Compound & Symmetry & Method & Bulk modulus [GPa] \\
\hline
K3NbO4 & No. 217 & ML-r2SCAN+rVV10 & 50.6 \\
Ca3Zr4Se2O15 & No. 4 & ML-r²SCAN & 89 \\